Estimated by a model fitted to DFT

* Im-3m Na(110) on R-3m NaHoS2(10-14): ML-predicted r2SCAN+rVV10 (remark: this method failed a lab check: work of separation) interfacial work of separation 0.65 J/m^2
* hexagonal TiB$_2$(10$\bar{1}$2)/cubic CuI(110): ML-predicted r2SCAN+rVV10 (remark: this method failed a lab check: work of separation) interfacial work of separation 1.72 J/m^2
* I4/mmm WSi2(101) on I4/mmm Dy2O2Te(101): ML-predicted r2SCAN+rVV10 (remark: this method failed a lab check: work of separation) interfacial work of separation 1.24 J/m^2
* interface between Ce(111) and N-terminated TaN(11$\bar{2}$1) (ε-TaN structure): ML-predicted r2SCAN+rVV10 (remark: this method has passed no lab check, and failed one on pairs that react) interfacial work of separation 3.68 J/m^2
* Ca(111) on NiGe(111) (MnP structure): ML-predicted r2SCAN+rVV10 (remark: this method has passed no lab check, and failed one on pairs that react) interfacial work of separation 2.26 J/m^2
* C40 TaGe$_2$(10$\bar{1}$0)/body-centered tetragonal In(101): ML-predicted r2SCAN+rVV10 interfacial work of separation 1.87 J/m^2
* bcc K(111)/trigonal BaMg$_2$Sb$_2$(0001): ML-predicted r2SCAN+rVV10 (remark: this method failed a lab check: work of separation) interfacial work of separation 0.46 J/m^2
* hexagonal Cr$_2$AlC(10$\bar{1}$0)/rhombohedral Ni$_3$Se$_2$(10$\bar{1}$1): ML-predicted r2SCAN+rVV10 interfacial work of separation 1.49 J/m^2